Estimates, from a fitted model

As for K4IrCO6, its ML-estimated static dielectric constant is 6.7.